"ordered Mo$_{0.25}$W$_{0.75}$O$_{2}$","ML-estimated incompressibility","266 gigapascals"